These calculated values have been blurred a little, so none is exact

crystal  case  method  binding energy of the complex for neutral pair from neutral constituents (isolated defects minus complex) [eV]
wurtzite gallium nitride  Be_Ga-Be_i pair  approximate hybrid DFT (HSE06)  4.65